Machine-learning estimates, not calculations

With estimated r²SCAN+rVV10, we obtain for I4/mmm In(110) on top of R-3c TeO3(01-12) (remark: this method failed a lab check: work of separation) a work of separation per unit area of 3.15 J m⁻².
With estimated r²SCAN+rVV10, we obtain for I41/amd Mo2N(101) on top of Fm-3m Pt(100) a work of separation per unit area of 5.4 J m⁻².